These calculated values have been blurred a little, so none is exact

1. fcc rhodium (space group No. 225), Au–vacancy pair moving on the Rh sublattice: approximate DFT-r2SCAN energy barrier for three-dimensional migration 1.7 eV
2. TiO2 (space group P42/mnm), vanadium migration by the interstitial mechanism, rutile, charge +5: approximate DFT-HSE06 (remark: In r2SCAN a form with the displaced host atom further from the guest, or the host further rearranged, lies up to 0.3 eV below the lowest compact form) energy barrier for migration along [0 0 1] 0.74 eV